# Output of a DFT surrogate for possibly hypothetical materials

compound & space group & case & theory & remark & result \\
\hline
glassy Si0.71Ta0.16Al0.13O1.47N0.37 & - & - & ML-r2SCAN & a learned potential made the glass & E_form -2.5 eV atom⁻¹ \\
glassy In2O3-SiO2-SnO2-Ga2O3 (molar ratio 29.3:38.1:25.9:6.8) & - & - & ML-r2SCAN+rVV10 & a learned potential made the glass & modulus of elasticity 97 GPa \\
YHCl2 & P6_3/mmc, No. 194 & (0001) face & ML-r2SCAN+rVV10 & - & IP 7.6 eV \\
junction between Si0.96875Sn0.03125 and Si0.84375Ge0.15625 on a (001) Ge substrate & - & - & ML-HSE06 + spin-orbit coupling & this method failed a lab check & CBM of the second layer relative to the first layer 0.1 eV \\
Co2CsGe & Fm-3m, No. 225 & point defect Va_Ge (q = 0), Ge-rich growth conditions & ML-r2SCAN+rVV10 & - & E_form 2.4 eV \\
K(110) on Nb2C(01−11) (anti-CdI2 structure) & - & - & ML-r2SCAN+rVV10 & this method failed a lab check & work of separation (WoS) 0.9 J m-2 \\
LaTeF & P-6m2, No. 187 & - & ML-r2SCAN & - & shear modulus μ 39 GPa \\
K3Rb3Si2SnSe9 & C2/m, No. 12 & - & ML-r2SCAN+rVV10 & - & ΔE_f -1.1 eV atom⁻¹ \\
GaNi2Pr & Pmma, No. 51 & (001) face & ML-RPBE & - & adsorption energy of atomic nitrogen at the GGA-RPBE level -0.1 eV \\
glassy TiO2-ZrO2-Al2O3 (molar ratio 72.8:18.5:8.7) & - & - & ML-r2SCAN+rVV10 & a learned potential made the glass & modulus of elasticity 132 GPa \\
Rh4Zn2GaSn & P4/mmm & neutral Rh vacancy, Rh-rich & ML-r2SCAN & - & E_form 1.3 eV \\
CoMgS2 & P-4m2 & - & ML-r2SCAN+U+rVV10 and HSE06 & - & optical permittivity ε_opt 4.8 \\